# Surrogate-model predictions for real and hypothetical materials (not calculations)

Ca2SnBi (P4/mmm)
functional: ML-r2SCAN+rVV10
plasma frequency ω_p: 6.46 eV

ZrCr3 (Immm)
functional: ML-r2SCAN, from the Fermi surface
directionally averaged Drude plasma energy: 2.40 eV

Ni3CuAg2 (P-3m1)
functional: ML-r²SCAN
plasma frequency ω_p: 5.74 eV

Ga2Pd3Mg (P-62m)
functional: ML-r²SCAN
plasma frequency ω_p: 5.47 eV

Sn3TiY3Ge2 (P-62m)
functional: ML-r²SCAN
plasma frequency ω_p: 2.69 eV

Y3Ag3InTa8 (R-3m)
functional: ML-r²SCAN
plasma frequency ω_p: 2.88 eV

MoNb2Hf3 (P21/m)
functional: ML-r²SCAN
r2SCAN plasma frequency: 3.74 eV

CaCoSiW2 (I4/mmm)
functional: ML-r²SCAN
plasma frequency ω_p: 3.42 eV